Estimates, from a fitted model

For each compound: ML-estimated band gap [eV]; ML-estimated high-frequency permittivity; ML-estimated Debye temperature θ_D [kelvin]
Cs0.96Rb0.04SnSe3, 1.8 5.2 128
Mn0.11TePb0.89, 0.41 25.5 165
Ga0.1Y0.9AgTe2, 1.1 9.4 190
FeSrGe2O6, 2.6 3.33 413
CdSn0.6Si0.4O3, 3.5 3.61 402
Gd0.09Sm2.91SiS6Cl, 2.7 5.9 279
NiAs0.75Bi0.25O3, 3.0 4.04 436
Ru2Ga3Ta3Sr6O22, 2.0 4.27 422
GaI2.25Br0.75O9, 4.1 3.91 241
Sm3O4, 4.7 4.37 364
Sm2S3O12, 6.9 2.77 353
Cr2ZrO4, 2.3 4.89 499
Ba5NiHo6Se15, 1.5 6.3 218
Bi0.95Lu0.05VO4, 2.6 5.6 309
CaFeSH0.05O0.95 (Pnma), 1.8 4.85 344
Co2As4O11 (C2/c), 3.0 3.60 467
SnAg2SrS4, 1.6 6.1 196
TaLaO2F (Imma), 0.9 6.3 348
Sn2Sm2O5Se2, 2.1 5.4 334
Sc0.96V0.04N0.86O0.14, 1.5 7.6 741
Zn0.98Hg0.02PSe3, 2.4 8.0 197
LiNb0.14Ta0.86O3, 4.2 4.65 494
Hg3Se2F2, 2.4 5.9 141
Ca2Ti4O9F2, 3.3 4.38 550